Calculated results with some random noise added

gallium nitride, $\mathrm{Ca_{Ga}}$-$\mathrm{Mn_{Ga}}$ | approximate HSE06 | E$_{bind}$ for $\mathrm{Ca_{Ga}}^{0}$ + $\mathrm{Mn_{Ga}}^{+}$ -> ($\mathrm{Ca_{Ga}}$–$\mathrm{Mn_{Ga}}$)$^{+}$ (positive if bound): 1.77 eV
monoclinic hafnium oxide (#14), $\mathrm{C_{O}}$-$\mathrm{Mg_{Hf}}$ | approximate HSE06 | E$_{bind}$ for $\mathrm{C_{O}}^{2-}$ + $\mathrm{Mg_{Hf}}^{2-}$ -> ($\mathrm{C_{O}}$–$\mathrm{Mg_{Hf}}$)$^{4-}$ (positive if bound): -1.6 eV